Machine-learning estimates for known or invented materials (not calculations):

crystal & space group & method & result \\
\hline
Ta2TiNi4As4 & Pm & ML-r²SCAN & largest intraband plasma frequency 1.56 eV \\
Bi3Ti2VO9 & C2/m, monoclinic & ML-r2SCAN+U shifted to the HSE06 gap & ideal solar conversion efficiency of a 0.5 micron thick PV cell without phonon-assisted absorption 15.7 % \\
P6/mmm YSi2 (11-20)/P-3m1 Ta2C (0001) & - & ML-r2SCAN+rVV10 & contact potential across the interface -1.13 eV \\
GaBa4Zn3 & P4/mmm, tetragonal & ML-r²SCAN & incompressibility K 23 GPa \\
Y2Zn3Ga & Fmmm, orthorhombic & ML-r²SCAN & figure of merit ρλ along the optimal transport axis 12.8 ×10⁻¹⁶ Ω m² \\
Ni4Nb2O9 & P-3c1, trigonal & ML-r2SCAN+U and HSE06 & ε_ionic 9.3 \\
Y3Au3IrZrLa & P3, trigonal & ML-r²SCAN & formation energy with SOC -0.84 eV per atom \\
SrCaNi2Ir2O12 & P1, triclinic & ML-r2SCAN+U & energy offset ΔE to the next same-spin valence band 0.036 eV \\